Surrogate-model predictions

ML-predicted HSE06 gives the first-neighbour pair formed by K on the Hf sublattice and a single Cu atom replacing Hf in monoclinic HfO2 (P21/c) (remark: shallow levels aren't counted) a E(-5/-6) − E_VBM of 3.97 eV.